Estimated by a model fitted to DFT

compound & space group & system & functional & result \\
\hline
monoclinic HfO2 & P21/c & As on Hf's site next to Ca on Hf's site & ML-hybrid DFT (HSE06) & binding energy of the complex (Fermi energy at mid-gap, energy released on pairing) 0.89 eV \\
α-quartz SiO2 & P3221 & C on O's site next to interstitial Cr & ML-estimated hybrid DFT (HSE06) & binding energy of the complex (neutral pair from neutral constituents, energy released on pairing) 3.69 eV \\
silicon & - & vanadium interstitial defect next to a substitutional As atom & estimated hybrid DFT (HSE06) & binding energy of the complex ((As(Si)-vanadium(i))^+1 from As(Si)^+1 + vanadium(i)^0, energy released on pairing) 0.16 eV \\
tetragonal SrTiO3 & I4/mcm & Ga on Ti's site next to Sc on Ti's site & ML-estimated hybrid DFT (HSE06) & binding energy of the complex (Fermi energy at the conduction band edge, energy released on pairing) -0.18 eV \\